Estimated by a model fitted to DFT

## InTaO4(11-1) (P2/c) with a TiSe(10-10) (P6_3/mmc) overlayer
surrogate r2SCAN+rVV10 results
remark: this method failed a lab check: work of separation
separation work: 1.52 J/m2